ML-r²SCAN+rVV10 on a learned potential's paths predicts that Zr vacancy diffusion in ZrCrAgS4 (#3) (ion charge: 2, path: the easiest) has a migration energy of 1.26 eV.

ML-r²SCAN on a learned potential's paths gives vanadium vacancy diffusion in V3IrO9 (#15) (ion charge: 3, path: the easiest) a migration energy of 1.89 eV.

ML-r²SCAN on a learned potential's paths gives Zn migration by the interstitial mechanism in Cd3ZnS4 (I-42m) (charge: 2, path: the easiest) a migration energy of 0.90 eV.

ML-HSE06 on a learned potential's paths gives Li vacancy diffusion in LiGeSbSe3 (#85) (ion charge: 2, path: the easiest) a migration energy of 0.56 eV.

ML-r²SCAN on a learned potential's paths gives P vacancy diffusion in AlBe2PN4 (#19) (ion charge: 3, path: the easiest) a migration energy of 2.99 eV.

ML-r²SCAN+rVV10 on a learned potential's paths gives Ag_{i} migration in HgSnAg5Te6S (#31) (path: the easiest) a migration energy of 0.16 eV.

ML-r²SCAN on a learned potential's paths predicts that S vacancy diffusion in AgPH2S4 (#1) (ion charge: -2, path: the easiest) has a migration energy of 0.72 eV.

ML-HSE06 on a learned potential's paths gives Mg vacancy diffusion in Mg2GeO4 (#14) (ion charge: 2, path: the easiest) a migration energy of 0.96 eV.

ML-HSE06 on a learned potential's paths gives Ag migration by the interstitial mechanism in BaAgScTe2Se (Cmcm) (charge: 1, path: the easiest) a migration energy of 0.41 eV.

ML-HSE06 on a learned potential's paths gives O migration by the vacancy mechanism in Sr3Zr2O7 (I4/mmm) (charge: -2, path: the easiest) a migration energy of 0.54 eV.

ML-HSE06 on a learned potential's paths predicts that Ag vacancy diffusion in Ag3SbS4 (#121) (ion charge: 1, path: the easiest) has a migration energy of 0.39 eV.

ML-r²SCAN+U on a learned potential's paths gives O vacancy diffusion in PtNiBa2O3 (#99) (path: the easiest) a migration energy of 1.22 eV.

ML-HSE06 on a learned potential's paths gives Mg migration by the vacancy mechanism in Mg2TiO4 (P4122) (charge: 2, path: the easiest) a migration energy of 0.65 eV.

ML-HSE06 on a learned potential's paths gives Ca migration by the interstitial mechanism in CaAl2S(BS3)2 (P321) (charge: 2, path: the easiest) a migration energy of 0.78 eV.

ML-HSE06 on a learned potential's paths predicts that Cu_{i} migration in CoCuBi2O6 (#12) (ion charge: 2, path: the easiest) has a migration energy of 0.64 eV.

ML-r²SCAN on a learned potential's paths predicts that Ru vacancy diffusion in Ru4CaKP4 (#123) (path: the easiest) has a migration energy of 2.36 eV.